Estimates, from a fitted model

Columns: ML-estimated C11 [GPa]; ML-estimated mean atomic volume [Å³]; ML-estimated Debye temperature θ_D [K]
ReBe2 [P63/mmc], 430 9.8 580
BiSeS3, 56 24 186
CeAl11V4Ag, 190 16.2 476
C5Co2, 410 8.6 750
Mg2RuO4, 220 10.7 517
Re0.4Pt0.6, 554 14.7 367
MnNb2In, 210 17.3 321
Sc2Ga, 130 21 360
Yb7InRu4Ge12, 170 19.2 253
Co0.03Ir0.97O2, 360 10.6 435
Cs1.87K0.13TeBr6, 20 36 122
BaEuFeO5Zn [P4mm], 210 13.4 367
Ni2P3Si, 220 14.1 486
CrLaHf, 90 24 163
Nb3.7Dy9.3 [R-3m], 90 27 187
K0.1Rb0.9TaF6, 33 16.7 163